Rh5Ge3 (Pbam, orthorhombic)
functional: ML-DFT-r2SCAN
compression modulus: 206 GPa

Sn2MoO6 (Pmma)
functional: ML-DFT-r2SCAN
compression modulus: 217 GPa